Learned estimates of DFT results for known or invented materials

1. C₃H₅SeO₂SZn (space group P2₁2₁2₁), neutral H monovacancy (V_H), μ_H at the H-rich limit: ML-r²SCAN+rVV10 defect formation energy without geometry optimisation 2.1 eV
2. PaGdO₄ (space group Fm-3m), neutral O monovacancy (V_O), μ_O at the O-rich limit: ML-r²SCAN defect formation energy without geometry optimisation 6 eV
3. NiTh₂C (space group Cmcm), neutral C monovacancy (V_C), μ_C at the C-rich limit: ML-r²SCAN defect formation energy without geometry optimisation 1.7 eV
4. C6H11N3 (space group C2/c), neutral C vacancy, C-rich: ML-r²SCAN defect formation energy without geometry optimisation 6 eV